Surrogate-model predictions for materials that may not exist (not first-principles results).

Calculations on CaFeRuO<sub>4</sub> in P4<sub>1</sub>22 (temp. 300 K) with ML-r2SCAN+U yield a percent of heat-carrying phonon scattering due to four-phonon processes of 3.6.
Calculations on Hf<sub>2</sub>CrOs in Fm-3m with ML-r²SCAN yield a magnetization of 0.34 T.
Calculations on Hf<sub>3</sub>P<sub>3</sub>W<sub>3</sub>N<sub>11</sub> in C2/m with ML-r2SCAN+rVV10 yield a universal anisotropy index A^U of 0.9.
Calculations on InS in C2/m (temp. 300 K) with ML-r2SCAN+rVV10 yield a frequency at 90% cumulative lattice thermal conductivity of 104 cm-1.